Output of a DFT surrogate for possibly hypothetical materials (not first-principles results)

We ran ML-r2SCAN+rVV10 with HSE06 band edges on Ti(0001) on Ta2O5(110) (B-type pentoxide structure) and found that its Φ_Bn is 0.58 eV.

When BaLaInS₄ [P2₁/m] is calculated with ML-r2SCAN+rVV10, the hole effective mass is 0.76 m₀.

We ran ML-r2SCAN with HSE06's shift on amorphous Si91Fe9 oxynitride with 44% N (remark: a learned potential made the glass; this method failed a lab check) and found that its estimated Tauc optical gap is 4.23 eV.

We ran ML-r2SCAN on Zr₈Sc₇Ag₆Ru [P4₁2₁2] and found that its bulk modulus B is 95 GPa.